A fitted model's guesses for known or invented materials (not first-principles results)

Calculations on the Ni(N) alloy at 500 K with ML-r2SCAN meta-GGA yield a GB segregation free energy of -0.89 eV. With ML-r2SCAN meta-GGA, we obtain for O in Ru at 550 K a GB segregation free energy of -1.47 eV.